Calculated results with some random noise added

Formula & Symmetry & Case & Functional & Remark & Result \\
\hline
HfZrO4 & Pc & F on O's site next to a vacancy of Zr, an ordered alloy & approximate HSE06 & the host may rearrange around F_O–v_Zr(0); F_O–v_Zr can rearrange into a lower defect & E(0/-1) − E_VBM 1.75 eV \\
monoclinic HfO2 & P21/c & Lu substituting for Hf adjacent to F occupying one O site & approximate HSE06 & - & ε(+1/0) above the valence band maximum 0.55 eV \\
4H-SiC & - & C on Si's site next to a vacancy of Si & approximate HSE06 & C_Si–v_Si can rearrange into a lower defect & transition level above valence band (0/-1) 1.49 eV \\